Estimates from a network trained on simulations

When Ta and Cu on each other's sites in Ta6Cu9B4S2O28 (P-1) (charge: 0) is calculated with ML-DFT (r2SCAN), the antisite pair formation energy (nearby sites) is 2.54 eV. We ran ML-DFT (r2SCAN) on the interchange of one Ge atom and one Hf atom in Ge3Hf2 (Pmmn, orthorhombic) (charge: 0) and found that its antisite pair formation energy (nearby sites) is 3.00 eV. When the interchange of one Ta atom and one Co atom in CoSiTa (Pnma, orthorhombic) (charge: 0) is calculated with ML-DFT (r2SCAN), the antisite pair formation energy (nearby sites) is 3.02 eV. We ran ML-DFT (r2SCAN) on the interchange of one Al atom and one Rh atom in Al5CrRh (Pmmm, orthorhombic) (charge: 0) and found that its antisite pair formation energy (nearby sites) is 1.40 eV. When the interchange of one As atom and one Ba atom in As4Ba4Hf (P-43n, cubic) (charge: 0) is calculated with ML-r2SCAN+rVV10, the antisite pair formation energy (nearby sites) is 5.40 eV. We ran ML-r2SCAN+rVV10 on the interchange of one Ti atom and one O atom in O2Ti (P-3m1, trigonal) (charge: 0) and found that its antisite pair formation energy (nearby sites) is 9.29 eV. We ran ML-r2SCAN+rVV10 on the interchange of one S atom and one O atom in OSW (P-6m2, hexagonal) (charge: 0) and found that its antisite pair formation energy (nearby sites) is 1.47 eV. When the interchange of one Se atom and one Ge atom in GeO6Se2 (P-3, trigonal) (charge: 0) is calculated with ML-DFT (r2SCAN), the antisite pair formation energy (nearby sites) is 3.11 eV. We ran ML-r2SCAN+rVV10 on the interchange of one Sn atom and one In atom in In2Se4Sn (Fddd, orthorhombic) (charge: 0) and found that its antisite pair formation energy (nearby sites) is 0.60 eV. When Ag and Zr on each other's sites in Ag2ZrZn6 (P6/mmm) (charge: 0) is calculated with ML-DFT (r2SCAN), the antisite pair formation energy (nearby sites) is 0.82 eV. When H and C on each other's sites in C18H8S6 (P21/c) (charge: 0) is calculated with ML-r2SCAN+rVV10, the antisite pair formation energy (nearby sites) is 0.84 eV. When the interchange of one Sr atom and one V atom in N4SrV3 (R-3m, rhombohedral) (charge: 0) is calculated with ML-DFT (r2SCAN), the antisite pair formation energy (nearby sites) is 4.29 eV. When the interchange of one F atom and one O atom in F2KO2P (Pnma, orthorhombic) (charge: 0) is calculated with ML-DFT (r2SCAN), the antisite pair formation energy (nearby sites) is 0.17 eV. We ran ML-DFT (r2SCAN) on the interchange of one Ir atom and one K atom in IrKO2 (R-3m, rhombohedral) (charge: 0) and found that its antisite pair formation energy (nearby sites) is 5.44 eV. When the interchange of one Zn atom and one Ca atom in CaS4SnZn (Fdd2, orthorhombic) (charge: 0) is calculated with ML-DFT (r2SCAN), the antisite pair formation energy (nearby sites) is 1.45 eV. When the interchange of one Ge atom and one Sr atom in FeGe2Sr (P21/m, monoclinic) (charge: 0) is calculated with ML-DFT (r2SCAN), the antisite pair formation energy (nearby sites) is 3.22 eV.